| Compound | Space group | Functional | G-modulus [GPa] |
|---|---|---|---|
| ScAg4Zn11 | P4/mmm | ML-GGA-PBEsol | 32 |
| Mo5Te4N | Amm2 | ML-GGA-PBEsol | 22 |
| KHoMo2O8 | Pbcn | ML-r²SCAN | 21 |
| Al6Zn6Te10S5 | P1 | ML-r2SCAN+rVV10 | 24 |
| Hf2V2C3 | C2/m | ML-r²SCAN | 149 |
| SrGdLuO4 | Imma | ML-r²SCAN | 42 |
| Ca2La2Ga12Ni | Immm | ML-r²SCAN | 43 |
| strontium pyrovanadate | Pnma | ML-r²SCAN | 29 |